crystal & theory & remark & metal gate effective work function [eV] \\
\hline
crystalline W3AlN4/ZrO2 interface, with 7 O/nm² at the interface & ML-r2SCAN & a learned potential made the glass; this method failed a lab check & 4.58 \\
crystalline AlTa/Al2O3 interface, with 4.5 O/nm² at the interface & ML-r2SCAN & a learned potential made the glass; this method failed a lab check & 3.88 \\
HfLa/SiO2 interface & ML-r2SCAN & a learned potential made the glass; this method failed a lab check & 3.11 \\
LaSi/ZrO2 interface, with 4.5 O/nm² at the interface & ML-r2SCAN & a learned potential made the glass; this method failed a lab check & 3.52 \\
Mg3Ir/HfSiO4 interface & ML-r2SCAN & a learned potential made the glass; this method failed a lab check & 3.69 \\
crystalline W3Zr/ZrO2 interface, with 4.5 O/nm² at the interface & ML-r2SCAN & a learned potential made the glass; this method failed a lab check & 3.88 \\
crystalline HfYC2/HfSiO4 interface & ML-r2SCAN & a learned potential made the glass; this method failed a lab check & 3.86 \\
W3Ga/ZrO2 interface & ML-r2SCAN & a learned potential made the glass; this method failed a lab check & 4.10 \\
Os3Pt/ZrO2 interface & ML-r2SCAN & a learned potential made the glass; this method failed a lab check & 4.66 \\
FeTi/HfO2 interface & ML-r2SCAN & a learned potential made the glass; this method failed a lab check & 3.61 \\
Pt3Nb/Al2O3 interface & ML-r2SCAN & a learned potential made the glass; this method failed a lab check & 4.89 \\
SrTi/HfO2 interface & ML-r2SCAN & a learned potential made the glass; this method failed a lab check & 3.26 \\
crystalline TaC on amorphous HfO2 with 4.5 O/nm² between them & ML-r2SCAN & a learned potential made the glass; this method failed a lab check & 5.41 \\
Mn3Ru/HfO2 interface & ML-r2SCAN & a learned potential made the glass; this method failed a lab check & 4.14 \\
HfTa/HfO2 interface & ML-r2SCAN & a learned potential made the glass; this method failed a lab check & 3.55 \\
NiTl/ZrO2 interface & ML-r2SCAN & a learned potential made the glass; this method failed a lab check & 3.98 \\
NiPd/Al2O3 interface, with 4.5 O/nm² at the interface & ML-r2SCAN & a learned potential made the glass; this method failed a lab check & 5.80 \\
TaV/Al2O3 interface & ML-r2SCAN & a learned potential made the glass; this method failed a lab check & 3.83 \\
crystalline PdMn/HfO2 interface & ML-r2SCAN & a learned potential made the glass; this method failed a lab check & 4.50 \\
largely disordered NbTl/Al2O3 interface, with 2 O/nm² at the interface & ML-r2SCAN & a learned potential made the glass; this method failed a lab check & 4.22 \\
AlY/HfO2 interface & ML-r2SCAN & a learned potential made the glass; this method failed a lab check & 3.31 \\
Ti3Co/SiO2 interface & ML-r2SCAN & a learned potential made the glass; this method failed a lab check & 3.68 \\
Zr3Rh on amorphous ZrO2 with 2 O/nm² between them & ML-r2SCAN & a learned potential made the glass; this method failed a lab check & 3.61 \\
ReRh on amorphous ZrO2 & ML-r2SCAN & a learned potential made the glass; this method failed a lab check & 4.50 \\